Task: estimate the ML-r2SCAN+U result for Ba and Ce on each other's sites in Ba4CeRh3O12 (C2/m) (charge: 0).
Answer: energy to exchange two nearby atoms 3.05 eV

Q: What does ML-DD-RSH-CAM give for a N-on-Zn antisite defect (NZn) in MgZn2SiSn2N6 (No. 1) (remark: further charges may be stable)?
A: The transition level above valence band (0/-1) is 2.57 eV.